# Estimates from a network trained on simulations for known or invented materials (not simulated directly)

Ge1 S3 Sc1 in C2/m, at T = 300 K by ML-r2SCAN+rVV10 -> thermal diffusivity α (lattice only) 4.3 mm²/s
Cu2InRhO4 in P-3m1, at 300 K by ML-r2SCAN meta-GGA -> thermal diffusivity α (lattice only) 13.0 mm²/s
K1 O2 Y1 in R-3m, at T = 300 K by ML-r2SCAN+rVV10 -> thermal diffusivity α (lattice only) 4.2 mm²/s
Gd1 Ni1 Sb1 in F-43m, at T = 300 K by ML-r2SCAN meta-GGA -> thermal diffusivity α (lattice only) 3.82 mm²/s
Tb2CuMoH4SeO12 in P21/c, at 300 K by ML-r2SCAN meta-GGA -> thermal diffusivity α (lattice only) 0.95 mm²/s
Ag2CdSiO2S2 in P21, at 300 K by ML-r2SCAN meta-GGA -> thermal diffusivity α (lattice only) 0.346 mm²/s
Mg1 Mn1 S5 Sr2 in Cmc2_1, at T = 300 K by ML-r2SCAN meta-GGA -> thermal diffusivity α (lattice only) 0.88 mm²/s
Ba3 La1 O3 P1 in P6_3/mmc, at T = 300 K by ML-r2SCAN meta-GGA -> thermal diffusivity α (lattice only) 1.08 mm²/s
Ir1 Mg1 Mn1 O6 in I4_1, at T = 300 K by ML-r2SCAN meta-GGA -> thermal diffusivity α (lattice only) 4.8 mm²/s
Be2ZrO4 in P4122, at 300 K by ML-r2SCAN meta-GGA -> thermal diffusivity α (lattice only) 3.16 mm²/s
Ce2Ni2O5 in P42/m, at 300 K by ML-r2SCAN+U -> thermal diffusivity α (lattice only) 2.79 mm²/s
S4 Sc4 Si1 in C2/m, at T = 300 K by ML-r2SCAN+rVV10 -> thermal diffusivity α (lattice only) 5.1 mm²/s